Crystal & Space group & System & Theory & Remark & (0/1+) thermodynamic transition level above the valence band edge [eV] \\
\hline
ordered MoSe0.5S1.5 & P3m1, trigonal & Mo vacancy & ML-r2SCAN+rVV10 with HSE06 band edges & further charges may be stable & 0.1 \\
SrZnSb2O7 & P-1 & Sr vacancy & ML-r2SCAN with HSE06 band edges & further charges may be stable & 0.9 \\
BaSrZnNiO4 & P-1, triclinic & substitutional La impurity at the Ba site & ML-HSE06 & further charges may be stable & 3.0 \\
IrSiS & P21/c & F on S's site & ML-r2SCAN with HSE06 band edges & further charges may be stable & 1.3 \\
wurtzite-stannite Cu2ZnSiSe4 & - & substitutional Cr impurity at the Cu site & ML-HSE06 & further charges may be stable & 0.6 \\
La2O2Te & I4/mmm, tetragonal & substitutional Zr impurity at the La site & ML-HSE06 & further charges may be stable & 1.9 \\
KNbOBr4 & Pbca & interstitial H & ML-HSE06 & further charges may be stable & 2.2 \\
SrMoO4 & P2/c, monoclinic & substitutional Y impurity at the Sr site & ML-DD-RSH-CAM & further charges may be stable & 4.7 \\
HoPO4 & Cmcm, orthorhombic & O self-interstitial & ML-HSE06 & further charges may be stable; 4f levels left out & 1.2 \\
MgSc3TaO3F10 & Pc, monoclinic & Ta on the Mg site & ML-r2SCAN with HSE06 band edges & further charges may be stable & 5.3 \\
ordered CdGe0.5Si0.5P2 & I-4, tetragonal & substitutional Al impurity at the Si site & ML-DD-RSH-CAM & further charges may be stable & 0.0 \\
La2W2O9 & P-1, triclinic & substitutional F impurity at the O site & ML-HSE06 & further charges may be stable & 3.8 \\